Cs2Cd(CO3)2 (R-3m) by ML-r2SCAN+rVV10 -> electron effective mass in the ab plane 0.51 m_e
LaCaAsTe (R3m, rhombohedral) by ML-r2SCAN+rVV10 shifted to the HSE06 gap -> estimated excess of the optical onset over the energy gap 0.634 eV